At the ML-r2SCAN level, amorphous SiO2/HfO2 with a mixed-oxide dipole layer (75% Ho, 25% Nb) (remark: a learned potential made the glass; this method failed a lab check; the HfO2 is largely crystalline) shows a threshold voltage shift ΔVth of -0.228 V.